Surrogate-model predictions for real and hypothetical materials.

## Ba2Cr4GeSe10 in P-1, triclinic, T = 300 K
ML-r2SCAN meta-GGA results
median vg (heat carriers): 1.84 km/s

## CsCuSe4 in P2_12_12_1, orthorhombic, Cu monovacancy, in the growth environment that most promotes this defect
ML-r²SCAN with HSE06 band edges results
remark: further charges may be stable
defect formation energy ΔHD,q (q = +1, EF = EV): 0.64 eV

## SrSe(100) (Fm-3m) covered by ScAlN2(100) (Pmc2_1) [wurtzite (11-20)]
ML-r²SCAN+rVV10 results
minimum interfacial distance: 2.58 Å

## IrMgCu in P-62m
ML-r2SCAN meta-GGA results
reflectivity at 550 nm: 57.6 %

## NaMnPO4 in P-1, triclinic
ML-r²SCAN+U results
universal anisotropic index: 0.85

## MgCr2SnO6 in R3, rhombohedral
ML-r²SCAN+U results
zero-point energy correction: 75 meV/atom

## amorphous Al64Cu28Si8 oxide
ML-r²SCAN+rVV10 results
remark: a learned potential made the glass
average bond distance: 1.853 Å

## Rb2MnSiTe4 in I-4
ML-r²SCAN+rVV10 shifted to the HSE06 gap results
direct optical absorption onset E_onset at 10 μm⁻¹: 2.71 eV

## Sn3As2P in Pbam, orthorhombic
ML-r2SCAN meta-GGA results
⟨ε2^inter⟩ (800–2500 nm): 9.3

## Sr3La2In2Ga2 in P1, triclinic
ML-r2SCAN meta-GGA results
resistivity–mean free path product along the best axis: 36.7 ×10⁻¹⁶ Ω m²

## Sr6CaLaIr16 in P4_2/mnm, tetragonal
ML-r2SCAN meta-GGA results
perceptual lightness L*: 83.3

## Sc2CuPd5 in Pbam, orthorhombic
ML-r2SCAN meta-GGA results
abs. cross section per particle volume (small sphere in water, 700–1350 nm): 2.28 μm²/μm³

## Li3SbGe2Se6 in C2/m, monoclinic
ML-r2SCAN meta-GGA results
volume per atom: 21.3 Å³ per atom

## Y7Hf15Ge20As6 in F-43m
ML-r2SCAN meta-GGA results
reflectivity at 550 nm: 49.0 %

## Y2Si3Al5 in P6_3/m, hexagonal
ML-r2SCAN meta-GGA results
DOS at the Fermi level: 0.348 per eV per atom

## BaAu2GaAl in P4/nmm, tetragonal
ML-r2SCAN meta-GGA results
⟨ε2^inter⟩ (800–2500 nm): 40.7